Machine-learning estimates, not calculations

{"formula": "cubic Cu(111)/cubic ScPd3(110)", "xc": "surrogate r2SCAN+rVV10", "work of separation [J/m²]": 3.27}
{"formula": "NiAl(110)/BaWO4(101) stack", "xc": "surrogate r2SCAN+rVV10", "remark": "this method failed a lab check: a work of adhesion's change between two substrates", "work of separation [J/m²]": 0.47}
{"formula": "cubic LaSe(100)/hexagonal C(0001)", "xc": "surrogate r2SCAN+rVV10", "work of separation [J/m²]": 0.52}
{"formula": "I-42m Cu2CdSiTe4(110) on Pm-3m BaSnO3(110)", "xc": "surrogate r2SCAN+rVV10", "work of separation [J/m²]": 0.83}
{"formula": "R-3m RbLaSe2(0001) on Fm-3m SrCl2(111)", "xc": "surrogate r2SCAN+rVV10", "work of separation [J/m²]": 0.16}
{"formula": "TiAl(101)/W5Si3(101) stack", "xc": "surrogate r2SCAN+rVV10", "remark": "this method has passed no lab check, and failed one on pairs that react", "work of separation [J/m²]": 4.03}
{"formula": "cubic ErAs(100)/cubic ErSb(100)", "xc": "surrogate r2SCAN+rVV10", "work of separation [J/m²]": 0.92}
{"formula": "I4/mmm Y2BiO2(001) on F-43m CuCl(110)", "xc": "surrogate r2SCAN+rVV10", "remark": "this method failed a lab check: work of separation", "work of separation [J/m²]": 1.98}
{"formula": "tetragonal Ta2Ni(110)/orthorhombic BaCu2Se2(001)", "xc": "surrogate r2SCAN+rVV10", "remark": "this method failed a lab check: work of separation", "work of separation [J/m²]": 3.75}
{"formula": "I41/amd MoB(001) on P63/mmc MnSb(10-11)", "xc": "surrogate r2SCAN+rVV10", "work of separation [J/m²]": 2.58}
{"formula": "TaN(11-20) (P-62m)/tetragonal Ba3In2O6(001)", "xc": "surrogate r2SCAN+rVV10", "remark": "this method failed a lab check: work of separation", "work of separation [J/m²]": 1.52}
{"formula": "orthorhombic LaYO3(110)/cubic K2Te(111)", "xc": "surrogate r2SCAN+rVV10", "work of separation [J/m²]": 0.68}
{"formula": "Tl(0001)/Y-ended YB2(0001) stack", "xc": "surrogate r2SCAN+rVV10", "remark": "this method has passed no lab check, and failed one on pairs that react", "work of separation [J/m²]": 1.6}
{"formula": "cubic TbHg(110)/tetragonal FeNi(001)", "xc": "surrogate r2SCAN+rVV10", "work of separation [J/m²]": 3.11}
{"formula": "hexagonal AlTi4N3(0001)/cubic Yb(111)", "xc": "surrogate r2SCAN+rVV10", "work of separation [J/m²]": 2.64}
{"formula": "Fm-3m PrH2(110) on Pa-3 PtP2(110)", "xc": "surrogate r2SCAN+rVV10", "remark": "this method failed a lab check: work of separation", "work of separation [J/m²]": 2.45}
{"formula": "tetragonal HfSiS(001)/hexagonal BaAgSb(10-10)", "xc": "surrogate r2SCAN+rVV10", "remark": "this method failed a lab check: work of separation", "work of separation [J/m²]": 0.53}
{"formula": "Im-3m Nb(110) on Pna21 ZnGeN2(010)", "xc": "surrogate r2SCAN+rVV10", "remark": "this method failed a lab check: work of separation", "work of separation [J/m²]": 3.22}
{"formula": "cubic NiSi2(110)/cubic ThTe(110)", "xc": "surrogate r2SCAN+rVV10", "work of separation [J/m²]": 2.33}
{"formula": "orthorhombic Sr2PdO3(001)/rhombohedral RbNdSe2(10-14)", "xc": "surrogate r2SCAN+rVV10", "work of separation [J/m²]": 0.57}
{"formula": "cubic TbTe(100)/tetragonal CuAl2(110)", "xc": "surrogate r2SCAN+rVV10", "work of separation [J/m²]": 1.24}
{"formula": "CuZn(110)/BaO-ended BaTiO3(001) stack", "xc": "surrogate r2SCAN+rVV10", "remark": "this method failed a lab check: a work of adhesion's change between two substrates", "work of separation [J/m²]": 0.67}
{"formula": "hexagonal Nb3Se4(10-10)/cubic Ta(100)", "xc": "surrogate r2SCAN+rVV10", "work of separation [J/m²]": 2.21}
{"formula": "cubic PbSe(110)/tetragonal AgInSe2(110)", "xc": "surrogate r2SCAN+rVV10", "work of separation [J/m²]": 0.75}
{"formula": "orthorhombic RuB2(110)/cubic Mo3Si(110)", "xc": "surrogate r2SCAN+rVV10", "work of separation [J/m²]": 4.85}
{"formula": "cubic CoSi2(110)/rhombohedral TeO3(01-12)", "xc": "surrogate r2SCAN+rVV10", "remark": "this method failed a lab check: work of separation", "work of separation [J/m²]": 4.36}
{"formula": "Ir(001)/TiC(001) stack", "xc": "surrogate r2SCAN+rVV10", "remark": "this method has passed no lab check, and failed one on pairs that react", "work of separation [J/m²]": 3.97}
{"formula": "orthorhombic IrSi(010)/hexagonal ThIr5(10-10)", "xc": "surrogate r2SCAN+rVV10", "work of separation [J/m²]": 3.85}
{"formula": "Ta(110)/rock salt-type TaN(110) stack", "xc": "surrogate r2SCAN+rVV10", "remark": "this method has passed no lab check, and failed one on pairs that react", "work of separation [J/m²]": 4.33}
{"formula": "cubic LaRu2(111)/tetragonal NbRu(101)", "xc": "surrogate r2SCAN+rVV10", "work of separation [J/m²]": 3.37}
{"formula": "tetragonal ZrSiSe(001)/tetragonal MnPt(001)", "xc": "surrogate r2SCAN+rVV10", "work of separation [J/m²]": 1.56}
{"formula": "cubic YPt3(100)/trigonal AgScSe2(0001)", "xc": "surrogate r2SCAN+rVV10", "remark": "this method failed a lab check: work of separation", "work of separation [J/m²]": 1.59}